Learned estimates of DFT results:

At the ML-r2SCAN meta-GGA level, LaPdP [P63/mmc, hexagonal] shows a plasma frequency of 1.59 eV.
According to ML-r2SCAN+U, ZnCr4CuBi2O16 [P-1, triclinic] (at T = 300 K) has an isotopically pure lattice thermal conductivity of 1.58 W/(m K).
According to ML-r2SCAN+rVV10, amorphous W0.42Si0.38Mg0.2Ox (remark: a learned potential made the glass) has a formation energy of -2.58 eV/atom.
According to ML-r2SCAN+rVV10, amorphous Zr50Ti26Au24 oxide (remark: a learned potential made the glass) has a density of 6.08 g/cm³.
At the ML-r2SCAN meta-GGA level, a (131) slab of LaCu4Al [Cmmm, orthorhombic] shows a work function of 3.56 eV.
According to ML-r2SCAN meta-GGA, amorphous In0.34Zn0.29Hf0.2Zr0.17Ox (remark: a learned potential made the glass) has a static dielectric constant of 17.9.
At the ML-r2SCAN meta-GGA level, a VRh/BeTe(110) Schottky contact shows an interface energy of 0.78 J/m².
At the ML-r2SCAN meta-GGA level, a ZrZn2/SiGe(001) Schottky contact shows an interface energy of 0.22 J/m².
According to ML-r2SCAN meta-GGA, a (100) slab of Y2O2Se [I4/mmm, tetragonal] has an ionization energy of 4.19 eV.
According to ML-r2SCAN+rVV10, Ba3Sr2Ca3Sb6 [I-42m, tetragonal] has a hole mass of 0.85 m_e.
According to ML-r2SCAN meta-GGA, the CoRe–ZrO2 interface (remark: a learned potential made the glass) has a unrelaxed work of separation of 2.60 J/m².
At the ML-HSE06+SOC level, AlAs0.25Sb0.75/InAs0.125P0.875 on Al0.875Ga0.125Sb(001) (remark: this method failed a lab check) shows a hole barrier from the first layer into the second of 0.27 eV.
According to ML-r2SCAN meta-GGA, a (001) slab of Ag2Sc2NpS6 [C2/m, monoclinic] has an ionization energy of 4.86 eV.
At the ML-r2SCAN meta-GGA level, Ti2NbGa2 [P4/mbm] shows a plasma frequency of 3.02 eV.
According to ML-r2SCAN+rVV10, Ba4AsPCl2 [Aea2, orthorhombic] has a hole mass of 2.22 m_e.
At the ML-r2SCAN meta-GGA level, Ti2ScPt9 [P4/mmm, tetragonal] shows a formation energy of -1.02 eV/atom.
At the ML-r2SCAN+rVV10 with HSE06 band edges level, Fm-3m Ir(111) on I-4 BPO4(100) (remark: this method failed a lab check) shows an electron barrier of 3.03 eV.
At the ML-r2SCAN meta-GGA level, a TiB/ZnO(0001) Schottky contact shows an interface energy of -2.86 J/m².
At the ML-r2SCAN on a learned potential's paths level, interstitial Zn diffusion in MgZn4Se5 [R3m, rhombohedral] (ion charge: 2, path: the easiest) shows a migration barrier of 0.63 eV.
According to ML-r2SCAN+rVV10, C14H9BrN2O2 [P21, monoclinic] has a predicted band gap of 2.60 eV.
At the ML-r2SCAN+rVV10 level, the (111) surface of YCo2Si2 [P4/nmm] shows a work function of 4.23 eV.
At the ML-DD-RSH-CAM level, a Nb atom occupying a Ti lattice site (Nb_{Ti}) in Bi2Ti2O7 [C2/m, monoclinic] (remark: further charges may be stable) shows a transition level above valence band (+1/0) of 3.88 eV.
At the ML-r2SCAN+rVV10 level, AgMgInS3 [C2221, orthorhombic] shows a shear modulus of 15.6 GPa.
At the ML-HSE06 hybrid DFT level, C8H7BrO2Ru [P-1, triclinic] shows a predicted band gap of 3.81 eV.
According to ML-r2SCAN meta-GGA, Zr5SiSe5 [Cm, monoclinic] has a bulk modulus of 80 GPa.
According to ML-HSE06 hybrid DFT, SrCaAuZn [Amm2, orthorhombic] has a predicted band gap of 0.00 eV.
According to ML-DD-RSH-CAM, O vacancy in TbNbO4 [C2/c] (remark: further charges may be stable; 4f levels left out) has a transition level above valence band (0/-1) of 5.51 eV.
At the ML-HSE06 hybrid DFT level, BaMgWS7 [P21/c] shows a predicted band gap of 2.58 eV.
At the ML-r2SCAN+rVV10 level, amorphous Sr70Ta24W6 oxide (remark: a learned potential made the glass) shows a density of 5.61 g/cm³.
At the ML-r2SCAN+rVV10 level, amorphous Y-O-N (N/(N+O) = 0.4) (remark: a learned potential made the glass) shows a Young's modulus of 103 GPa.
At the ML-r2SCAN+U+rVV10 and HSE06 level, VO2 [I4/m, tetragonal] shows a static dielectric constant of 23.8.
According to ML-HSEsol, RbCu15ZnBe7Ge8S32 [P1, triclinic] has a predicted band gap of 2.12 eV.